# Predictions of a model fitted to DFT for materials that may not exist (not first-principles results)

With ML-r²SCAN, we obtain for C and Ti on each other's sites in tetragonal Ta7Ti3Nb2C7 (space group P-42m) (charge: 0) an energy to exchange two nearby atoms of 10.47 eV.
With ML-r²SCAN, we obtain for Li and In on each other's sites in orthorhombic LiInGeO4 (space group Pnma) (charge: 0) an energy to exchange two nearby atoms of 1.23 eV.
Calculations on Cu and Sn on each other's sites in GaCu5Sn (space group P63/mmc) (charge: 0) with ML-r²SCAN yield an energy to exchange two nearby atoms of 1.13 eV.
Calculations on Al and Zn on each other's sites in orthorhombic Zn2AlO2N (space group Cmc2_1) (charge: 0) with ML-r²SCAN yield an energy to exchange two nearby atoms of 0.77 eV.
Calculations on C and Co on each other's sites in tetragonal LaMnCoC2 (space group I-4m2) (charge: 0) with ML-r²SCAN yield an energy to exchange two nearby atoms of 3.32 eV.
With ML-r2SCAN+rVV10, we obtain for C and O on each other's sites in orthorhombic CoC2O3 (space group Cmcm) (charge: 0) an energy to exchange two nearby atoms of 5.15 eV.
Calculations on N and Ga on each other's sites in tetragonal Ga2NP (space group I-42d) (charge: 0) with ML-r2SCAN+rVV10 yield an energy to exchange two nearby atoms of 9.57 eV.
With ML-r²SCAN, we obtain for Sn and S on each other's sites in monoclinic Cu5Sn2S7 (space group C2) (charge: 0) an energy to exchange two nearby atoms of 2.47 eV.